Estimates, from a fitted model

# ML-estimated static relative permittivity; ML-estimated bulk modulus [GPa]
LiEuP2O7 (C2) = 8.6, 75
O6SiSrTe = 8.7, 110
In0.18Y0.82N = 38.6, 160
BaCr2O9Ta2 = 30.2, 140
Na0.15Ag0.85Cl = 9.4, 37
F8Mg6Ni (Fm-3m) = 6.8, 78
GaHoO7Si2 = 8.7, 160
O8SnTi3 = 47.2, 210
NNbS2Sr = 39.3, 80
O9Sr5Zr2 (P321) = 22.0, 110
BiK3O12P3Sc = 13.3, 55
CaCs3F5 = 7.7, 28
La0.51Nd1.49Zr2O7 = 27.4, 160
C2CsLaO6 = 8.3, 46
MoSn(GeO3)3 (P-6c2) = 15.5, 69
PbBr0.6Cl1.4 = 35.7, 31